Surrogate-model predictions

When the Cr_i defect with a single O atom replacing C as its nearest neighbour in 4H-SiC is calculated with ML-HSE06, the charge-neutral pair binding energy is 1.84 eV.